Neural-network predictions for real and hypothetical materials (not first-principles results):

| formula | symmetry | functional | direct absorption onset at α = 10 μm⁻¹ [eV] |
|---|---|---|---|
| Li₂InAgSe₃ | #6 | ML-r²SCAN shifted to the HSE06 gap | 3.09 |
| BaCaY2Ga2S8 | P-1 | ML-r²SCAN+rVV10 shifted to the HSE06 gap | 4.10 |
| C10H10Mo4O6Cu | P-1 | ML-r²SCAN+rVV10 shifted to the HSE06 gap | 2.58 |
| Ca8In6O17 | C2/m | ML-r²SCAN shifted to the HSE06 gap | 4.75 |
| Te2Pd3S8 | Pbam | ML-r²SCAN shifted to the HSE06 gap | 2.05 |
| PaCoSiO₅ | #87 | ML-r²SCAN shifted to the HSE06 gap | 3.38 |
| NaC₄N₅ | #14 | ML-r²SCAN shifted to the HSE06 gap | 5.20 |
| Ge12H13FO4 | P21 | ML-r²SCAN+rVV10 shifted to the HSE06 gap | 3.59 |
| Fr₂PdBrCl₃ | #38 | ML-r²SCAN+rVV10 shifted to the HSE06 gap | 4.49 |
| BeSc2NpO8 | Pmma | ML-r²SCAN shifted to the HSE06 gap | 3.07 |
| SrMnTi₂O₆ | #105 | ML-r²SCAN+U shifted to the HSE06 gap | 3.60 |
| TaVO₅ | #14 | ML-r²SCAN shifted to the HSE06 gap | 4.30 |